Surrogate-model predictions for possibly hypothetical materials (not first-principles results)

At the ML model of a dielectric-dependent hybrid + SOC level, BaSn0.25Ti0.75O3/PbHfO3 on BaTi0.25Ge0.75O3(001) (remark: this method failed a lab check) shows a hole barrier from the first layer into the second of -0.87 eV.
According to ML-r²SCAN, VNi₂ on InAlP₂ (001) has an interface energy of 0.32 J/m².
At the ML-r²SCAN level, a neutral Sr vacancy in Sr5Sn2N6 (space group C2/m) (Sr-rich) shows a formation energy of 4.54 eV.
According to ML-r2SCAN+rVV10 with HSE06 band edges, Fe (110) on a KCl (001) (rock salt structure) substrate has an electron barrier of 2.33 eV.
At the ML-r²SCAN level, the MnCa₂Si₂O₇(001) surface (space group P-42₁m, No. 113) (from the bulk band edges) shows an ionization energy of 2.88 eV.
At the ML-r2SCAN with hybrid band edges level, a 4H-SiC channel with an a-Ti₀.₈Tm₀.₂O₁.₉ dielectric (remark: a learned potential made the glass; this method failed a lab check; 4f levels left out) shows an electron barrier of -0.40 eV.
At the ML-r2SCAN+rVV10 level, the Mn₇P₄(11-20) surface (space group P-6m2, No. 187) shows a work function of 4.16 eV.
At the ML-r²SCAN level, Mn9Al2Ga10Ni3 (space group Cmmm) shows a plasma frequency of 3.09 eV.
At the ML-r2SCAN with hybrid band edges level, amorphous Be0.8Ti0.2O1.2 on InAlAs2 (remark: a learned potential made the glass; this method failed a lab check) shows an electron barrier of 1.41 eV.
At the ML-r²SCAN level, Pb₃ZnCa₅ (space group P6₃/mcm, No. 193) shows a plasma frequency of 2.51 eV.
At the ML-r²SCAN level, Be₁₇W₂ (space group R-3m, No. 166) shows a phonon-limited resistivity at 300 K of 16.0 μΩ cm.
According to an ML model of a dielectric-dependent hybrid + SOC, LaAl0.75Lu0.25O3/PbSn0.5Ti0.5O3 on SrHf0.75Ti0.25O3(001) (remark: this method failed a lab check) has an electron barrier from the first layer into the second of -2.18 eV.
At the ML-r2SCAN+rVV10 with HSE06 band edges level, P6₃/mmc Tm (0001)/I-42m Cu₂ZnGeSe₄ (001) (remark: this method failed a lab check; 4f levels left out) shows an electron barrier of 0.39 eV.
According to ML-r2SCAN+rVV10, R-3m Sb2Te3(0001) on P-3m1 Er2O2Se(01-11) (remark: this method failed a lab check) has a work of separation of 0.35 J/m².
According to ML-r²SCAN, CoLaH₆ (space group R-3m, No. 166) has an electron effective mass of 0.78 electron masses.
At the ML model of a learned potential level, glassy Ga₀.₁₂Ge₀.₃₈Te₀.₃₇Se₀.₁₃ shows a density of 5.16 g/cm³.
At the ML-r2SCAN+rVV10 level, I41/amd YSi2(103) on Pm-3m LaCd(111) (remark: this method failed a lab check) shows a work of separation of 1.97 J/m².
According to ML-GGA-PBEsol, ordered Sr₀.₂₅Ca₀.₇₅ (space group Pm-3m, No. 221) has a bulk modulus of 15.9 GPa.
At the ML-r²SCAN level, the AgHgLiSiSe₄(110) surface (space group I-4, No. 82) shows a surface energy of 0.37 J/m².
According to ML-r2SCAN, quasi-harmonic to first order, Ti2In2B (space group R-3m) has a mean linear thermal expansion at 300 K by r2SCAN of 10.2 10⁻⁶/K.
At the ML-r²SCAN level, BiNa(SO4)2 (space group Cmm2) shows a hole mass of 3.21 m_e.
At the ML-r²SCAN level, the Al₃YGe₃(0001) surface (space group P6₃mc, No. 186) shows a surface energy of 0.89 J/m².
At the ML-r²SCAN level, Rh and Sc on each other's sites in ScVRh2 (space group P4/mmm) (charge: 0) shows an energy to exchange two nearby atoms of 1.73 eV.
According to ML-r2SCAN+rVV10, the Pd (110)–ML SnO interface has a unrelaxed work of separation of 2.58 J/m².